* film of Co(0001) on SnO2(100) (rutile type): ML-r2SCAN+rVV10 with HSE06 band edges n-SBH -0.24 eV
* amorphous Si0.37La0.33Y0.25Mg0.05OxNy (N/(N+O) = 0.31): an ML model of a learned potential mass density 4.84 g/cm³
* cubic SnO (F-43m, No. 216), tin interstitial, growth conditions giving the lowest defect formation energy: ML-r2SCAN with HSE06 band edges (remark: further charges may be stable) defect formation energy at mid-gap 2.87 eV
* monoclinic Zn2V4O9 (C2/c, No. 15): ML-r2SCAN+U bulk modulus K 189 GPa
* orthorhombic N2Ge (Pnma, No. 62), (210) facet: ML-RPBE DFT-RPBE adsorption energy E_ads of O 1.21 eV
* hexagonal Y3PtIn3Au2 (P-62m, No. 189), interchange of one In atom and one Au atom, charge: 0: ML-DFT (r2SCAN) defect formation energy E_form of a closely spaced antisite pair 0.91 eV
* rhombohedral InGaZnO4(11-20) with a bcc Na(111) overlayer: ML-r2SCAN+rVV10 (remark: this method failed a lab check) work of separation (WoS) 1.42 J/m^2
* orthorhombic Pd2SnBi (Pmmn, No. 59), (012) facet: ML-r2SCAN+rVV10 work function φ 4.45 eV
* amorphous Fe64Al32B4 oxide: ML-r2SCAN+rVV10 (remark: a learned potential made the glass) mass density 4.37 g/cm³
* amorphous Ge37S22Sb6Se35: ML-r2SCAN+D3 (remark: a learned potential made the glass) predicted energy gap excluding band tails 1.69 eV
* cubic Ru (Im-3m, No. 229), dilute S impurity: ML-DFT (r2SCAN) impurity solution energy relative to its pure element 1.48 eV
* monoclinic Pb19H16O (Cc, No. 9): ML-hybrid DFT (HSE06) predicted band gap Eg 0.24 eV
* monoclinic La7Mg3Ni2Ag9 (Pm, No. 6): ML-DFT (r2SCAN) formation enthalpy -0.26 eV/atom
* Na0.5Ag0.5NbO3/LaAlO3 grown on Na0.5Ag0.5NbO3(001): an ML model of a dielectric-dependent hybrid+SOC (remark: this method failed a lab check) valence-band edge of Na0.5Ag0.5NbO3 above that of LaAlO3 0.70 eV
* triclinic Ta11O2 (P1, No. 1): ML-hybrid DFT (HSE06) predicted band gap Eg 0.00 eV
* single-layer BiOBr/CuZn(110) interface: ML-r2SCAN+rVV10 with HSE06 band edges (remark: this method failed a lab check) n-SBH -0.25 eV